ML estimates for materials that may not exist

ML-r²SCAN+U run on MnGaO(PO₄) [P2₁/c, monoclinic] finished: m_h* = 19.8 m₀
ML-DFT-r2SCAN run on Ca8OBr3 [P2/m], (10-1) surface finished: γ_surf = 0.39 J/m²
ML-DFT-r2SCAN run on Ga₃GeO₆ [Ia3̄, cubic], Ga–Ge antisite pair, charge: 0 finished: energy required to interchange two atoms on nearby lattice sites = -0.54 eV
ML-r²SCAN+rVV10 run on amorphous Ta₂O₅–HfO₂–WO₃ (66.7 mol% Ta₂O₅, 21.7 mol% HfO₂, 11.7 mol% WO₃) (remark: a learned potential made the glass) finished: ΔE_form = -3.04 eV atom⁻¹
ML-DFT-r2SCAN run on NiNb2O6 [P42/mnm], neutral O vacancy, O-rich finished: energy of formation = 5.35 eV
ML-r²SCAN with HSE06 band edges run on LaBi₂O₄Br [P4/mmm, tetragonal], Vac_O, in the growth that favours it most (remark: further charges may be stable) finished: defect formation energy at mid-gap = -0.86 eV
ML-DFT-r2SCAN run on Nb₅Pt₂Sb [P6̄, hexagonal] finished: plasma energy ħω_p = 2.34 eV
ML-DFT-r2SCAN run on MgIn₂Si₂Bi₂ [R3̄m, rhombohedral], (011̄5) surface finished: workfunction = 4.20 eV
ML-DFT-PBEsol run on LiTiNH [P4/mmm, tetragonal], Vac_N×, N-rich finished: energy of formation = 3.64 eV
ML-DFT-HSE06 run on Na₂Sn(BO₃)₂ [R3̄, rhombohedral], (101̄1) surface, from the bulk band edges finished: IP = 7.49 eV
ML-r²SCAN+rVV10 with HSE06 band edges run on monolayer GaTe on Ti2CCl2 (remark: this method failed a lab check) finished: barrier height Φ_Bn = 1.13 eV
ML-DFT-r2SCAN run on Y5Si3 on O-terminated diamond(111) finished: γ_int = -5.95 J/m²
ML-r²SCAN+rVV10 run on amorphous S77B13Zn10 oxide (remark: a learned potential made the glass) finished: E-modulus = 42.1 GPa
an ML model of the study of a defect (r²SCAN, against HSE06's band edges, with one trapped carrier's self-interaction removed) run on Ga4As3P [P-43m], Cu on Ga's site (remark: further charges may be stable) finished: defect formation energy at mid-gap under the most favorable growth conditions = 0.75 eV
ML-r²SCAN+rVV10 run on SrCdAsI [R-3m] finished: electron effective mass = 0.170 m₀
ML-DFT-r2SCAN run on In₆CrO₁₂ [R3̄, rhombohedral] finished: electronic part of the relative permittivity at the r²SCAN level = 6.66
ML-DFT-r2SCAN run on Zr₇TiO₁₆ [P1, triclinic] finished: ε_s = 26.2
ML-DFT-r2SCAN run on Mg₂Zn₃Sn [R3̄m, rhombohedral] finished: formation enthalpy = -0.01 eV atom⁻¹
ML-r²SCAN+rVV10 with HSE06 band edges run on monoclinic TaAs₂ (100)/hexagonal CdSe (112̄0) interface (remark: this method failed a lab check) finished: barrier height Φ_Bn = 0.01 eV
ML-r²SCAN with hybrid band edges run on film of a-Ta₀.₈Sn₀.₂O₁.₆ on 4H-SiC (remark: a learned potential made the glass; this method failed a lab check) finished: CBO (Ta₀.₈Sn₀.₂O₁.₆ − 4H-SiC) = 0.12 eV
ML-DFT-r2SCAN run on La₃Se₄/6H-SiC (0001) metal-semiconductor junction finished: γ_int = 2.15 J/m²
ML-r²SCAN with HSE06 band edges run on AgBi₂GdS₅ [Cmc2₁, orthorhombic], Gd_Bi (remark: further charges may be stable) finished: charge-state transition level (0/-) referenced to the VBM = 1.70 eV
ML-r²SCAN+D3 run on amorphous Si₉As₁₇Te₇₄ (at.%) (remark: a learned potential made the glass) finished: estimated electronic band gap ignoring tail states = 1.00 eV
ML-r²SCAN+U run on Mn₅Ti₃O₁₆ [Cm, monoclinic] finished: m_h* = 8.6 m₀
ML-OFR2 run on ScSn₂ [P4̄b2, tetragonal] finished: formation enthalpy = -0.46 eV atom⁻¹
ML-DFT-r2SCAN run on VRh₃/α-Ga₂O₃ (112̄0) metal-semiconductor junction finished: γ_int = 1.02 J/m²
ML-DFT-r2SCAN run on In (indium) [P6₃/mmc, hexagonal], dilute Mn dopant finished: solution enthalpy referenced to the pure solute element = 0.53 eV
ML-r²SCAN+rVV10 run on 2L-LiNH₃Br (remark: this method failed a lab check) finished: energy per unit area required to separate the layers = 0.303 J/m²
ML-DFT-r2SCAN run on SiPd [Pmma, orthorhombic], (100) surface finished: workfunction = 4.86 eV
ML-r²SCAN+rVV10 run on amorphous Ta₂O₅–Al₂O₃–ZrO₂ (28.7 mol% Ta₂O₅, 26.4 mol% Al₂O₃, 45 mol% ZrO₂) (remark: a learned potential made the glass) finished: E-modulus = 120 GPa
ML-DD-RSH-CAM run on V₂O₃(SeO₄)₂ [C2/c, monoclinic], F_O (remark: further charges may be stable) finished: charge-state transition level (+/0) referenced to the VBM = 2.13 eV
ML-DFT-r2SCAN run on largely disordered Ca3Mo on amorphous ZrO2 with 7 O/nm² between them (remark: a learned potential made the glass; this method failed a lab check) finished: effective gate work function φ_m,eff = 3.49 eV